| compound | space group | system | theory | remark | result |
|---|---|---|---|---|---|
| ZrCo5C6 | C2/m | (10-1) surface | ML-r2SCAN | - | surface energy 1.47 J/m² |
| ordered MgSe₀.₇₅S₀.₂₅ | Pmn2₁ | S vacancy | ML-DD-RSH-CAM | further charges may be stable | transition level above valence band (0/-1) 4.60 eV |
| AlNbSc₂P₈ | P6/mmm | - | ML-r2SCAN | - | bulk modulus 106 GPa |
| ThNi₂K₂S₄ | C2/m | - | ML-r2SCAN | - | electron effective mass 3.1 electron masses |
| W | P63/mmc | dilute Sn solute | ML-r2SCAN | - | heat of solution from its element 1.88 eV |
| NbTiN₂ | I4₁/amd | - | ML-r2SCAN | - | phonon-limited resistivity at 300 K 25.0 μΩ cm |
| RaZn₂Al₂O₆ | P1̄ | - | ML-HSE06 | - | predicted band gap 4.43 eV |
| AlInNi₂O₅ | P6₃/mmc | migration of the Ni vacancy, ion charge: 2, path: the easiest | ML-HSE06 on a learned potential's paths | - | migration barrier 1.39 eV |
| PdRh₂Sr₈ | P1̄ | - | ML-r2SCAN | - | plasma frequency 2.00 eV |
| a-SnAlGeOx (Sn:Al:Ge = 72:16:12) | - | - | ML-r2SCAN | a learned potential made the glass | static dielectric constant 13.3 |
| GaInMg₂O₅ | P2₁/c | - | ML-HSE06 | - | electronic permittivity 3.41 |
| V on ZnO(000-1) | - | - | ML-r2SCAN | - | interface energy -2.80 J/m² |